## Hf0.7Si0.3O1.63N0.24 glass
ML-r2SCAN with HSE06's shift results
remark: a learned potential made the glass; this method failed a lab check
predicted Tauc gap: 4.59 eV

## monoclinic Hf6ScO in C2/c
ML-r²SCAN results
predicted energy gap: 0.00 eV